Estimated by a model fitted to DFT

Crystal & Theory & Remark & Result \\
\hline
cubic ruthenium aluminide (100)/tetragonal BaAu2O4(110) junction & estimated r²SCAN+rVV10 & this method failed a lab check: work of separation & work per unit area to separate the interface into two free surfaces 3.51 J/m2 \\
rhombohedral HgIn(01-12)/orthorhombic titanium digermanide (010) junction & estimated r²SCAN+rVV10 & - & work per unit area to separate the interface into two free surfaces 1.32 J/m2 \\
orthorhombic YGe3(001)/trigonal Ge2As2Te5(0001) junction & estimated r²SCAN+rVV10 & this method failed a lab check: work of separation & work per unit area to separate the interface into two free surfaces 0.8 J/m2 \\
fcc copper(100)/monoclinic gallium(III) selenide (010) junction & estimated r²SCAN+rVV10 & this method failed a lab check: work of separation & work per unit area to separate the interface into two free surfaces 1.37 J/m2 \\
monoclinic vanadium pentoxide (001)/trigonal Hf2N2S(0001) junction & estimated r²SCAN+rVV10 & - & work per unit area to separate the interface into two free surfaces 0.79 J/m2 \\
magnesium(0001)/corundum-type alumina(11−20) & estimated r²SCAN+rVV10 & this method failed a lab check: a work of adhesion's change between two substrates & reversible work per unit area to separate the interface into two free surfaces 1.12 J/m2 \\
Fm-3m InTe(110) on Pnnm FeP2(101) & estimated r²SCAN+rVV10 & this method failed a lab check: work of separation & work per unit area to separate the interface into two free surfaces 1.2 J/m2 \\
Pm-3m BaMoO3(110) on Fm-3m Ir(110) & estimated r²SCAN+rVV10 & - & work per unit area to separate the interface into two free surfaces 2.15 J/m2 \\
orthorhombic zirconium pentatelluride (010)/trigonal neodymium oxyselenide (0001) junction & estimated r²SCAN+rVV10 & this method failed a lab check: work of separation & work per unit area to separate the interface into two free surfaces 0.4 J/m2 \\
C15 LuIr2(111)/rhombohedral molybdenum disulfide (0001) junction & estimated r²SCAN+rVV10 & this method failed a lab check: work of separation & work per unit area to separate the interface into two free surfaces 1.79 J/m2 \\
rhombohedral chromium triiodide (0001)/cubic germanium(111) junction & estimated r²SCAN+rVV10 & - & work per unit area to separate the interface into two free surfaces 0.41 J/m2 \\
monoclinic titanium trisulfide (10-1)/cubic thallium hexachloroplatinate (110) junction & estimated r²SCAN+rVV10 & - & work per unit area to separate the interface into two free surfaces 0.3 J/m2 \\